Provenance: each value below was estimated by a machine-learned model emulating the named method, and none was calculated or measured. Some random noise has been added.

The value we adopt for the surrogate r2SCAN relaxed separation work (lower of the values for leaving the impurity on the film or on the substrate) of Co(0001)/fluorite-type CeO2(111) with Cl at a coverage of 0.43 ML between film and substrate (remark: not checked against measurements) is 0.1 J/m2.
Result for Au(001) deposited over F at a coverage of 3/4 ML on MnP-type IrSi(011) (remark: this method has passed no lab check, and failed one on pairs that react), surrogate r2SCAN+rVV10 level, relaxed separation energy per unit area: about 0.42 J/m².
Using surrogate HSE06, we find that the defect binding energy (pair and separate parts all uncharged, positive means bound) for Se substituting for N paired with In at a site normally held by Si at nearest-neighbour distance in Si3N4 is 5.1 eV.
The value we adopt for the surrogate HSE06 neutral-pair binding energy (positive when the pair is more stable than its separate neutral parts) of the nearest-neighbour configuration of an empty Ti lattice site and Fe substituting for Ti in anatase TiO2 is 0.6 eV.
For a complex of the V_O defect and the Ti vacancy at nearest-neighbour separation in TiO2 (I41/amd), surrogate HSE06 gives the pair dissociation energy (energy needed to split the neutral pair into isolated neutral defects) as 4.85 eV.
At the surrogate HSE06 level, the pair stabilization energy (energy saved by combining two neutral defects into a neutral complex) for Cr substituting for Sn directly beside Si substituting for O in SnO2 (P42/mnm) is about 0.4 eV.
With surrogate HSE06, the binding energy (cost of moving the two defects far apart, all species neutral) for the 1NN complex of a vacancy left by a missing O atom with the Cl-on-O substitution in bixbyite In2O3 is about -0.8 eV.
The surrogate r2SCAN number for the segregation energy per atom (most stable interface position minus a position inside the semiconductor) of the Cl_i defect at the Si(110) face beneath a layer of Cu (remark: an idealized interface) is -1.53 eV.
Surrogate r2SCAN predicts the relaxed separation energy per unit area for the Cd(0001)/Mo-ended cubic perovskite-type SrMoO3(001) stack with S at a coverage of 0.58 ML between the layers (remark: not checked against measurements) to be about 0.9 J/m2.
The surrogate HSE06 functional places the pair dissociation energy (energy needed to split the neutral pair into isolated neutral defects) for zinc-blende ZnTe containing the V_Te defect and an extra Ti atom between lattice sites as nearest neighbours at 1.08 eV.
The entry for Cu substituting for Ga and interstitial Fe side by side in GaP records the surrogate HSE06 binding energy (drop in energy from two distant neutral defects to one neutral pair) as 2.40 eV.
Our surrogate r2SCAN estimate of the work of separation (relaxed, with the impurity staying on whichever surface gives the lower energy) for the Rh(001)/β-gallia-type Ga2O3(100) boundary decorated with Zr at a dose of 1.3e15 cm^-2 (remark: not checked against measurements) is about 2.1 J/m².
The surrogate HSE06 value of the neutral-pair binding energy for Na substituting for Ga and F occupying one Sb site side by side in zinc-blende GaSb is 2.7 eV.
